ML estimates (not simulated directly):

ML-DFT-r2SCAN run on RhAsS (space group P2₁/c, monoclinic) (remark: without LO-TO splitting) finished: highest-frequency Γ mode without LO–TO splitting = 392 cm⁻¹
ML-r²SCAN+rVV10 run on zinc aluminum selenide (space group Pm, monoclinic) (remark: without LO-TO splitting) finished: highest-frequency Γ mode without LO–TO splitting = 434 cm⁻¹
ML-r²SCAN+U run on Mn₂Ga₂O₅ (space group P6₃/mmc, hexagonal) (remark: without LO-TO splitting) finished: highest-frequency Γ mode without LO–TO splitting = 748 cm⁻¹
ML-DFT-r2SCAN run on Ba₃YAl₂Ge₃N₉ (space group P4/nmm, tetragonal) (remark: without LO-TO splitting) finished: highest-frequency Γ mode without LO–TO splitting = 846 cm⁻¹
ML-r²SCAN+rVV10 run on ordered Ba₀.₂₅Ca₀.₇₅Se (space group Pmmn, orthorhombic) (remark: without LO-TO splitting) finished: highest-frequency Γ mode without LO–TO splitting = 228 cm⁻¹
ML-DFT-r2SCAN run on Na₂MnGeS₄ (space group Pmn2₁, orthorhombic) (remark: without LO-TO splitting) finished: highest-frequency Γ mode without LO–TO splitting = 385 cm⁻¹
ML-r²SCAN+rVV10 run on CdC₅ONH₅Cl₂ (space group C2/c, monoclinic) (remark: without LO-TO splitting) finished: highest-frequency Γ mode without LO–TO splitting = 3465 cm⁻¹
ML-DFT-r2SCAN run on TlYMo2O8 (space group P-3m1) (remark: without LO-TO splitting) finished: highest-frequency Γ mode without LO–TO splitting = 986 cm⁻¹
ML-r²SCAN+U run on Bi₂ScVO₆ (space group P1, triclinic) (remark: without LO-TO splitting) finished: highest-frequency Γ mode without LO–TO splitting = 689 cm⁻¹
ML-r²SCANh run on BaSrSiO₃(CN₂) (space group R3c, rhombohedral) (remark: without LO-TO splitting) finished: highest-frequency Γ mode without LO–TO splitting = 2017 cm⁻¹
ML-r²SCAN+rVV10 run on Ba₂NaTaSeN₄ (space group P321, trigonal) (remark: without LO-TO splitting) finished: highest-frequency Γ mode without LO–TO splitting = 1143 cm⁻¹
ML-DFT-r2SCAN run on BiPtSbO₆ (space group P3̄m1, trigonal) (remark: without LO-TO splitting) finished: highest-frequency Γ mode without LO–TO splitting = 667 cm⁻¹